Predictions of a model fitted to DFT for materials that may not exist (not calculations).

formula  symmetry  theory  plasmonic quality −ε1/ε2 at 633 nm
rhombohedral Bi₃Pt₄Sb₅  R3, no. 146  ML-DFT (r2SCAN)  0.0
orthorhombic ordered Hf₀.₅Zr₀.₅TaAl  Imma, no. 74  ML-DFT (r2SCAN)  0.1
Zn6Cu2Ni2Ag  P4/mbm  ML-DFT (r2SCAN)  0.7
trigonal PdFe₂Sb₆  P3̄1m, no. 162  ML-DFT (r2SCAN)  0.0
tetragonal Zn₃CuPd₂  P4/mmm, no. 123  ML-DFT (r2SCAN)  1.8
cubic ordered Sr₀.₅Ca₀.₅Ir₂  F4̄3m, no. 216  ML-DFT (r2SCAN)  0.5
tetragonal Pd₂Al₃Mg₁₂Ca  I4/mcm, no. 140  ML-DFT (r2SCAN)  1.0
Ni4AgS8  F-43m  ML-DFT (r2SCAN)  0.1
Sr2InCu3Ga4  P-4m2  ML-DFT (r2SCAN)  0.7
hexagonal InRh₂Mg  P6₃/mmc, no. 194  ML-DFT (r2SCAN)  0.5
LuCu2GaSn  P4/nmm  ML-DFT (r2SCAN)  0.2
trigonal HgAuSrNaAs₂  P3m1, no. 156  ML-r2SCAN+rVV10  0.0
tetragonal Rh₅V₃Al₁₀Mn₆  P4mm, no. 99  ML-DFT (r2SCAN)  0.0
tetragonal Zn₂Au₆Li  P4₂/mnm, no. 136  ML-DFT (r2SCAN)  2.7
tetragonal Pt₃Cu₁₇Al₇TaSc₆  P4/mmm, no. 123  ML-DFT (r2SCAN)  0.4
Sr4ZnCu3  Pmm2  ML-DFT (r2SCAN)  1.0
cubic TlAuMg₂  F4̄3m, no. 216  ML-DFT (r2SCAN)  0.6
YMg2Rh9  R-3m  ML-DFT (r2SCAN)  0.6
Y2CrSn3  Fmmm  ML-DFT (r2SCAN)  0.0
orthorhombic IrPdPt  Imma, no. 74  ML-DFT (r2SCAN)  1.1
BaCa2Pd7B2  R-3m  ML-DFT (r2SCAN)  0.2
tetragonal V₂CaSi₂  I4/mmm, no. 139  ML-DFT (r2SCAN)  0.0
rhombohedral Sc₈AsTe₄S₃  R3̄m, no. 166  ML-DFT (r2SCAN)  0.0
tetragonal RhNi₂La₄  I4̄2d, no. 122  ML-DFT (r2SCAN)  0.1